La2RhLiN [P4/mmm] / ML-r²SCAN+rVV10 / predicted VBM–CBM gap: 0.00 eV
Be6Ti2P5 [#139] / ML-r2SCAN / predicted VBM–CBM gap: 0.00 eV
CuMg4 [#127] / ML-r²SCAN+rVV10 / predicted VBM–CBM gap: 0.00 eV
SrPtP2O5 [Pmmn] / ML-r2SCAN / predicted VBM–CBM gap: 1.90 eV
Ni4Co4Mg3Y3 [#99] / ML-r2SCAN / predicted VBM–CBM gap: 0.00 eV
Al3CuPt2Zr3 [#189] / ML-r2SCAN / predicted VBM–CBM gap: 0.00 eV
In2CuZr [#123] / ML-r2SCAN / predicted VBM–CBM gap: 0.00 eV
Ag2Cd2MgSeI6 [#2] / ML-r2SCAN / predicted VBM–CBM gap: 2.28 eV
Co7Cr6SiN6 [#6] / ML-r2SCAN / predicted VBM–CBM gap: 0.00 eV
AlPtPdNb [#99] / ML-r2SCAN / predicted VBM–CBM gap: 0.00 eV
Hf15ReO32 [P1] / ML-r2SCAN / predicted VBM–CBM gap: 1.85 eV
Sn3Au4AgBa2 [#115] / ML-r2SCAN / predicted VBM–CBM gap: 0.00 eV
GaCo2Si2HgO8 [Fd-3m] / ML-r2SCAN / predicted VBM–CBM gap: 0.92 eV
AuFeCa2Se [#123] / ML-r2SCAN / predicted VBM–CBM gap: 0.00 eV
WSnO4 [#88] / ML-r2SCAN / predicted VBM–CBM gap: 2.83 eV
Sr3Ta2GeAs2S5O8 [Cc] / ML-TASK / predicted VBM–CBM gap: 3.09 eV
NaBiMn2O6 [#26] / ML-r2SCAN / predicted VBM–CBM gap: 0.90 eV
MgI2 [#205] / ML-r²SCAN+rVV10 / predicted VBM–CBM gap: 3.60 eV
Pa3NpO8 [Pm-3m] / ML-r2SCAN / predicted VBM–CBM gap: 0.00 eV
Ba6Bi3O [Cmc21] / ML-r²SCAN+rVV10 / predicted VBM–CBM gap: 0.00 eV
TaAgBe [Cmcm] / ML-r2SCAN / predicted VBM–CBM gap: 0.00 eV
Mg15SnGe8Cr8N32 [#1] / ML-r²SCANh / predicted VBM–CBM gap: 1.07 eV
Pt5Pd5Nb2 [#12] / ML-r2SCAN / predicted VBM–CBM gap: 0.00 eV
Sc3NdK4Te8 [#166] / ML-r²SCAN+rVV10 (remark: 4f levels left out) / predicted VBM–CBM gap: 1.14 eV
Nb6Mn5Zr2Hf2N10 [#38] / ML-r²SCAN+rVV10 / predicted VBM–CBM gap: 0.00 eV
In4Ga8Si6C15 [R-3m] / ML-r²SCAN+rVV10 / predicted VBM–CBM gap: 0.34 eV
Ru2SnSb [Pmmn] / ML-r2SCAN / predicted VBM–CBM gap: 0.00 eV
Mg3P2 [#51] / ML-r²SCAN+rVV10 / predicted VBM–CBM gap: 1.78 eV
TiAg3NaS4 [#215] / ML-r²SCANh / predicted VBM–CBM gap: 2.44 eV
LiY15Al3Fe6 [C2/c] / ML-r2SCAN / predicted VBM–CBM gap: 0.00 eV
Au2ZrSr [#194] / ML-r2SCAN / predicted VBM–CBM gap: 0.00 eV
CoBa2SeO6 [#9] / ML-r²SCAN+U / predicted VBM–CBM gap: 2.09 eV